largely disordered Rh3Y on amorphous HfO2 was studied in ML-DFT-r2SCAN (remark: a learned potential made the glass), where its unrelaxed interfacial separation energy per unit area equals 3.5 J/m2.
amorphous Hf–Ge–As–Se (38 at.% Hf, 18 at.% Ge, 33 at.% As and 11 at.% Se) was studied in ML-r2SCAN with HSE06's shift (remark: a learned potential made the glass; this method failed a lab check), where its predicted optical gap E_opt from Tauc extrapolation equals 2.0 eV.
Within ML-r2SCAN+rVV10, Pbca PdSe2(001) on P42/nmc ZrO2(101) (remark: this method failed a lab check) is found to have a work of separation (WoS) of 0.5 J/m2.
Within ML-r2SCAN+U, orthorhombic Co6Zn3Mn4Na4O16 in Pnma, no. 62 is found to have a shear modulus of elasticity of 51 GPa.
Within ML-DFT-r2SCAN, a neutral Y vacancy in YAg2 in Imma (Y-rich) is found to have a ΔEf of 2.6 eV.
rhombohedral AgScO2(01-12) grown on monoclinic HfS3(001) was studied in ML-r2SCAN+rVV10 with HSE06 band edges, where its hole barrier from AgScO2 into HfS3 equals 0.7 eV.
rhombohedral NiMo7 in R3c, no. 161 was studied in ML-DFT-PBEsol, where its resistivity ρ at 300 K equals 38 uOhm cm.
hexagonal Pb3NiPr5(10-12) surface in P6_3/mcm, no. 193 was studied in ML-DFT-r2SCAN, where its surface energy per unit area equals 0.8 J/m2.
monoclinic Cs18HBr15Cl2 in C2/m, no. 12 was studied in ML-r2SCAN+rVV10, where its electron effective mass equals 0.6 m_0.
Within ML-DFT-r2SCAN, SrLa2WO7 in P21/c is found to have a static dielectric constant ε0 of 26.
Within ML-DFT-r2SCAN, Sc and Ca on each other's sites in Ca3Sc7Co in P63/mmc (charge: 0) is found to have an energy cost of swapping two nearby atoms of 0.5 eV.
Within ML-DFT-r2SCAN, a crystalline NbC gate on HfO2 (remark: a learned potential made the glass) is found to have an unrelaxed interfacial separation energy per unit area of 1.6 J/m2.
amorphous TiHfTaOx (Ti:Hf:Ta = 62:31:7) was studied in ML-r2SCAN+rVV10 (remark: a learned potential made the glass), where its E_form equals -3.4 eV/atom.
Within ML-r2SCAN+rVV10 with HSE06 band edges, Pt(001) on a Ta3N5(110) (pseudobrookite structure) substrate is found to have an electron barrier height of 0.8 eV.
Within ML-DFT-r2SCAN, LiTl2SbS4 in P21 is found to have a ΔHf of -0.6 eV/atom.
amorphous Ge–Sb–Te–Se (30 at.% Ge, 6 at.% Sb, 16 at.% Te and 48 at.% Se) was studied in ML-r2SCAN+rVV10 (remark: a learned potential made the glass), where its E_form equals -0.1 eV/atom.
Within ML-DFT-r2SCAN, monoclinic Rh2SbAs in P2_1/m, no. 11 is found to have a predicted energy band gap of 0.0 eV.
Within ML-DFT-r2SCAN, a V_Hf^{×} center in orthorhombic SnHf in Cmcm, no. 63 (Hf-rich) is found to have a ΔEf of 1.3 eV.
Within ML-r2SCAN+rVV10 with HSE06 band edges, Pa on Bi's site in Bi2Se3 in C2/m (in the growth that favours it most) (remark: further charges may be stable) is found to have a defect formation energy at mid-gap of 0.3 eV.
amorphous Nb90La10 oxide was studied in ML-r2SCAN+rVV10 (remark: a learned potential made the glass), where its E_form equals -2.9 eV/atom.
Within ML-DFT-r2SCAN, hexagonal V2CP in P6_3/mmc, no. 194 is found to have a resistivity ρ at 300 K of 20 uOhm cm.
orthorhombic CoLi5F8(101) surface in Cmmm, no. 65 (from the bulk band edges) was studied in ML-r2SCAN+U+rVV10, where its ionization energy equals 7.7 eV.
Within ML-r2SCAN with HSE06 band edges, a V_N center in monoclinic NH4Ho(SO4)2·H2O in P2_1/c, no. 14 (remark: further charges may be stable; 4f levels left out) is found to have a (1−/0) CTL above the VBM of 3.5 eV.
the As(0001)/monolayer GaS contact was studied in ML-r2SCAN+rVV10, where its unrelaxed separation energy per unit area equals 0.2 J/m2.